Approximate values from a learned model for materials that may not exist (not simulated directly):

When Ti4Cu12Ir3Pt8 [Cmcm] is calculated with ML-DFT (r2SCAN), the elastic constant (C13) is 174 GPa.
We ran ML-r2SCAN+U+rVV10 on Mo(TeO4)2 [P-1, no. 2] and found that its elastic constant (C13) is 34 GPa.
When LiAuF6 (lithium hexafluoroaurate) [I4mm, no. 107] is calculated with ML-DFT (r2SCAN), the elastic constant (C13) is 20 GPa.
When Ca8P5Se [I-4] is calculated with ML-DFT (r2SCAN), the elastic constant (C13) is 27 GPa.
We ran ML-DFT (r2SCAN) on PdNiAgAu [P4mm, no. 99] and found that its elastic constant (C13) is 133 GPa.
When KFe12Sn3Sb3 [P-62m] is calculated with ML-DFT (r2SCAN), the elastic constant (C13) is 35 GPa.
We ran ML-DFT (r2SCAN) on CuPtWO6 [Pc, no. 7] and found that its elastic constant (C13) is 162 GPa.
We ran ML-DFT (r2SCAN) on Rb2K5B7O14 [Ama2, no. 40] and found that its elastic constant (C13) is 29 GPa.
We ran ML-DFT (r2SCAN) on Rb2Cu3SnF12 [R-3m, no. 166] and found that its elastic constant (C13) is 23 GPa.
When LiZr6As6 [C2/m, no. 12] is calculated with ML-DFT (r2SCAN), the elastic constant (C13) is 74 GPa.
We ran ML-DFT (r2SCAN) on W3CrB2 [Fmm2, no. 42] and found that its elastic constant (C13) is 201 GPa.
We ran ML-DFT (r2SCAN) on ZrTaCu2Si4 [P1, no. 1] and found that its elastic constant (C13) is 92 GPa.
When Li4SiGe3Sb4Te4 [Pc, no. 7] is calculated with ML-DFT (r2SCAN), the elastic constant (C13) is 20 GPa.
When Pd3NiIr2Ca3 [P-62m, no. 189] is calculated with ML-DFT (r2SCAN), the elastic constant (C13) is 74 GPa.
We ran ML-DFT (r2SCAN) on Ti3P2 [Pnma, no. 62] and found that its elastic constant (C13) is 94 GPa.
When Mg4Hg16S5O15 [P21/c, no. 14] is calculated with ML-r2SCAN+rVV10, the elastic constant (C13) is 51 GPa.
We ran ML-DFT (r2SCAN) on LaY2Al4Sn2Ru [C2, no. 5] and found that its elastic constant (C13) is 43 GPa.
When NbScW [Imma, no. 74] is calculated with ML-DFT (r2SCAN), the elastic constant (C13) is 117 GPa.
When C22H28I6O8Zn [P-1, no. 2] is calculated with ML-r2SCAN+rVV10, the elastic constant (C13) is 11 GPa.
We ran ML-DFT (r2SCAN) on Y3ScZn [Cmcm] and found that its elastic constant (C13) is 28 GPa.
We ran ML-DFT (r2SCAN) on Y2ThS5 [Pnma, no. 62] and found that its elastic constant (C13) is 57 GPa.
When Ge4H7N8CaO3 [P-1, no. 2] is calculated with ML-r2SCAN+rVV10, the elastic constant (C13) is 26 GPa.
When Ti3SiN2 [Fmmm] is calculated with ML-DFT (r2SCAN), the elastic constant (C13) is 147 GPa.
When V2CrGa [P42/mmc, no. 131] is calculated with ML-DFT (r2SCAN), the elastic constant (C13) is 64 GPa.